formula; space group; functional; visible light transmittance of a 10 nm film [%]
IrLaGeN; P4/mmm; ML-r²SCAN; 45.7
ReP; R-3m; ML-r²SCAN+rVV10; 25.3
YCo2In; Pmma; ML-r²SCAN; 24.1
La2As4AlGe3; P-4m2; ML-r²SCAN; 25.6
Rh2LaAs; Pnma; ML-r²SCAN; 23.6
In2Zr9Ag; P4/mmm; ML-r²SCAN; 24.2
Ga3Ir2Sr3; Cmcm; ML-r²SCAN; 31.3
Au5InSc4; P4/mmm; ML-r²SCAN; 37.8
La3PdZn; C2/m; ML-r²SCAN; 24.9
Sr2MgZn3Al4; P-4m2; ML-r²SCAN; 23.0
Pt5ZnSc6; Cmmm; ML-r²SCAN; 54.3
HoRhAl4Ge2; R-3m; ML-r²SCAN; 21.5
Ir3NbTi4; P4/mmm; ML-r²SCAN; 19.4
YTi4Si6; Cmcm; ML-r²SCAN; 24.8
Al2IrV; I-4m2; ML-r²SCAN; 25.7
Nd2Mg3IrPd4Se; I-4m2; ML-r²SCAN; 29.9
Au2SrSbAs; P21/m; ML-r²SCAN+rVV10; 31.9
ReNiSr2O6; R-3; ML-r²SCAN+U; 86.6
YIn2TeRh; R3; ML-r²SCAN; 26.1
Li2PdNi; P-3m1; ML-r²SCAN; 29.7
Ba4AgAuN2; Amm2; ML-r²SCAN; 36.7
BaGe2 (barium digermanide); Fd-3m; ML-r²SCAN; 42.1
Sn2CuMn2; Pmma; ML-r²SCAN; 21.4
Co2NiGe6; C2/m; ML-r²SCAN+rVV10; 18.9